Estimates from a network trained on simulations for possibly hypothetical materials:

At the ML-r2SCAN on a learned potential's paths level, Ba migration by the vacancy mechanism in BaTi4O9 in Pmmn (charge: 2, path: the easiest) shows an activation barrier for hopping of 1.48 eV.